Estimated by a model fitted to DFT

Cr(110) [Im-3m] covered by Co2MnGa(110) [Fm-3m] was studied in ML-predicted r2SCAN+rVV10, where its work of separation equals 4.92 J/m².
the interface between AgMg(110) and FeB-type HfSi(111) was studied in ML-predicted r2SCAN+rVV10 (remark: this method has passed no lab check, and failed one on pairs that react), where its work of separation equals 2.12 J/m².
Within ML-predicted r2SCAN+rVV10, Hf2N2S(01-11) [P-3m1] covered by Pt2Te3(0001) [R-3m] (remark: this method failed a lab check: work of separation) is found to have a work of separation of 0.35 J/m².
RuB2(100) [Pmmn] covered by Zr5Te4(110) [I4/m] was studied in ML-predicted r2SCAN+rVV10, where its work of separation equals 1.87 J/m².
NiB(110) [Cmcm] covered by Zr3Te(100) [I-4] was studied in ML-predicted r2SCAN+rVV10, where its work of separation equals 3.94 J/m².
ZrSi(010) [Cmcm] covered by Cu(100) [Fm-3m] was studied in ML-predicted r2SCAN+rVV10, where its work of separation equals 2.93 J/m².
CaSe(100) [Fm-3m] covered by Cu6Sn5(110) [C2/c] was studied in ML-predicted r2SCAN+rVV10 (remark: this method failed a lab check: work of separation), where its work of separation equals 0.68 J/m².
InSe(0001) [R3m] covered by Fe(110) [Im-3m] was studied in ML-predicted r2SCAN+rVV10 (remark: this method failed a lab check: work of separation), where its work of separation equals 1.09 J/m².
ZnSe(110) [F-43m] covered by SrCN2(01-12) [R-3m] was studied in ML-predicted r2SCAN+rVV10, where its work of separation equals 0.86 J/m².
Within ML-predicted r2SCAN+rVV10, Pt2B(0001) [P63/mmc] covered by LaCd(110) [Pm-3m] is found to have a work of separation of 3.38 J/m².
the interface between CoAl(110) and rhenium diboride-type ReB2(11−20) was studied in ML-predicted r2SCAN+rVV10 (remark: this method has passed no lab check, and failed one on pairs that react), where its work of separation equals 4.49 J/m².
Ni(110) [Fm-3m] covered by SrSn(111) [Cmcm] was studied in ML-predicted r2SCAN+rVV10, where its work of separation equals 2.51 J/m².
AgBr(100) [Fm-3m] covered by IrP3(100) [Im-3] was studied in ML-predicted r2SCAN+rVV10, where its work of separation equals 0.68 J/m².
Within ML-predicted r2SCAN+rVV10, R-3m Bi(0001) on R-3m KErS2(0001) (remark: this method failed a lab check: work of separation) is found to have a work of separation of 0.25 J/m².
Within ML-predicted r2SCAN+rVV10, NbGa3(001) [I4/mmm] covered by TmTl(111) [Pm-3m] is found to have a work of separation of 2.28 J/m².
Within ML-predicted r2SCAN+rVV10, R-3m NaRhO2(0001) on P-3m1 Ge2As2Te5(0001) is found to have a work of separation of 0.66 J/m².
ScAuSn(110) [F-43m] covered by Au(111) [Fm-3m] was studied in ML-predicted r2SCAN+rVV10 (remark: this method failed a lab check: work of separation), where its work of separation equals 2.48 J/m².
Within ML-predicted r2SCAN+rVV10, I-4 Zr3Te(100) on Im-3m Li(100) is found to have a work of separation of 1.55 J/m².
the interface between Tl(0001) and V-terminated A15-type V3Si(111) was studied in ML-predicted r2SCAN+rVV10 (remark: this method has passed no lab check, and failed one on pairs that react), where its work of separation equals 2.2 J/m².
Within ML-predicted r2SCAN+rVV10, Ir(111) [Fm-3m] covered by TbTe(100) [Fm-3m] is found to have a work of separation of 2.77 J/m².
RuAl(100) [Pm-3m] covered by TiB2(10-12) [P6/mmm] was studied in ML-predicted r2SCAN+rVV10, where its work of separation equals 6.57 J/m².
PdGa(111) [P213] covered by TaS2(0001) [P63/mmc] was studied in ML-predicted r2SCAN+rVV10, where its work of separation equals 1.35 J/m².
Within ML-predicted r2SCAN+rVV10, Dy(10-11) [P63/mmc] covered by CoSn2(101) [I4/mcm] is found to have a work of separation of 2.42 J/m².
the interface between Zr(0001) and molybdite-type MoO3(100) was studied in ML-predicted r2SCAN+rVV10 (remark: this method failed a lab check: a work of adhesion's change between two substrates), where its work of separation equals 4.87 J/m².